# ML estimates for possibly hypothetical materials

compound	symmetry	case	theory	result
zinc tin phosphide (ZnSnP2)	I-42d	(110) surface	an ML model of the study of adsorption in HSE06+D4 (starting from r2SCAN+rVV10's structures)	ΔE_H* (HSE06+D4) -0.47 eV
B2Pd2O7	Fd-3m	(111) surface	ML-RPBE	energy of nitrogen adsorption with the revised Perdew–Burke–Ernzerhof (RPBE) functional 1.55 eV
yttrium antimonide (YSb)	Pnma	(210) surface	ML-RPBE	ΔE_ads(OH) at the RPBE level -0.89 eV
S7B6O3	Cmmm	(311) surface	ML-RPBE	energy of hydrogen adsorption with the revised Perdew–Burke–Ernzerhof (RPBE) functional 0.58 eV
PaPt2Sn	Pnma	(001) surface	ML-RPBE	energy of oxygen adsorption with the revised Perdew–Burke–Ernzerhof (RPBE) functional -1.31 eV
BaCa3O4	Pm-3m	(110) surface	an ML model of the study of adsorption in HSE06 (starting from r2SCAN's structures)	DFT-HSE06 adsorption energy of atomic fluorine 0.29 eV
HfCoIn5	P4/mmm	(101) surface	ML-RPBE	energy of hydrogen adsorption with the revised Perdew–Burke–Ernzerhof (RPBE) functional -0.26 eV
CuIrAs	Pnma	(210) surface	an ML model of the study of adsorption in HSE06 (starting from r2SCAN's structures)	energy of adsorption of CO from the Heyd–Scuseria–Ernzerhof (HSE06) functional -1.78 eV
ZrAu3Sn2	Immm	(011) surface	an ML model of the study of adsorption in HSE06+D4 (starting from r2SCAN's structures)	ΔE_O* (HSE06+D4) -0.51 eV
Ag2CdSiTe2S2	C2	(111) surface	an ML model of the study of adsorption in HSE06 (starting from r2SCAN+rVV10's structures)	energy of adsorption of CO from the Heyd–Scuseria–Ernzerhof (HSE06) functional -0.31 eV
LaMnZn11Cr10W22	C2/m	(11-2) surface	ML-r2SCAN meta-GGA	DFT-r2SCAN NH3 adsorption energy -1.27 eV
Pd4CuIn	C2/m	(100) surface	an ML model of the study of adsorption in HSE06 (starting from r2SCAN's structures)	DFT-HSE06 adsorption energy of atomic hydrogen -0.48 eV